Machine-learning estimates, not calculations

| formula | method | remark | ideal work of separation [J/m^2] |
|---|---|---|---|
| CuS(0001) [P6_3/mmc] grown on LaBi(100) [Fm-3m] | estimated r2SCAN+rVV10 | - | 1.3 |
| YGe3(010) [Cmcm] grown on Sm2O2S(0001) [P-3m1] | estimated r2SCAN+rVV10 | this method failed a lab check: work of separation | 1.56 |
| Pm-3n Mo3Ge(111) on P63/mmc RhTe(10-11) | estimated r2SCAN+rVV10 | - | 3.62 |
| Fd-3m ScNi2(111) on Fm-3m Pt(111) | estimated r2SCAN+rVV10 | - | 5.37 |
| P-3m1 ZrTe2(0001) on I4/mmm Sr4As2O(001) | estimated r2SCAN+rVV10 | this method failed a lab check: work of separation | 0.63 |
| PtSn2(111) [Fm-3m] grown on ThTe(110) [Pm-3m] | estimated r2SCAN+rVV10 | - | 1.55 |
| Fm-3m GeTe(110) on I4/mcm KInTe2(110) | estimated r2SCAN+rVV10 | - | 0.66 |
| Ni(100) [Fm-3m] grown on RbIO3(11-20) [R3m] | estimated r2SCAN+rVV10 | this method failed a lab check: work of separation | 1.88 |
| V(100) [Im-3m] grown on Ti5Si4(101) [P4_12_12] | estimated r2SCAN+rVV10 | - | 4.24 |
| P63/mmc Ti(0001) on Fd-3m LuIr2(100) | estimated r2SCAN+rVV10 | - | 4.99 |
| HfRu(111) [Pm-3m] grown on Si(111) [Fd-3m] | estimated r2SCAN+rVV10 | this method failed a lab check: work of separation | 4.21 |
| FeNi3(110) [Pm-3m] grown on La2O2Te(103) [I4/mmm] | estimated r2SCAN+rVV10 | this method failed a lab check: work of separation | 1.49 |